Neural-network predictions for materials that may not exist (not first-principles results):

C-doped Ni at 900 K by ML-r2SCAN meta-GGA → free energy of segregation to grain boundaries -0.79 eV
Ir-doped Ti at 600 K by ML-r2SCAN meta-GGA → free energy of segregation to grain boundaries -0.53 eV